Values estimated by a neural network for known or invented materials (not simulated directly):

ML-r2SCAN+rVV10 predicts that Cs5P2Br2 [Cmce] has a predicted band gap of 0.09 eV. ML-r2SCAN meta-GGA gives Cl5RhSn [P212121, #19] a hole mass of 5.4 m_e. an ML model of a learned potential predicts that amorphous Y41As23La19Ta17 oxide has a density of 5.61 g/cm³. ML-r2SCAN meta-GGA gives Li2YScC2 [F-43m] an electronic permittivity by r2SCAN of 11.3.